- La$_3$UO$_6$Cl$_3$(12-30) slab [P6$_3$/m]: ML-DFT-r2SCAN surface energy 0.56 J/m2